Surrogate-model predictions

Task: estimate the estimated HSE06 result for a nearest-neighbor pair of interstitial C and F at a C site in 4H-SiC.
Answer: energy released by the reaction F_C(+1) + C_i(-2) → F_C–C_i(-1) 4.81 eV

Q: What does ML-estimated HSE06 give for a nearest-neighbor pair of a Cu interstitial and a Cl atom at an interstitial site in α-Al2O3?
A: The pair binding energy at total charge +2 is 0.44 eV.

Task: estimate the ML-predicted HSE06 result for S substituting for O immediately neighbouring Sr substituting for Hf in ferroelectric orthorhombic HfO2.
Answer: binding energy for all-neutral constituents 3.01 eV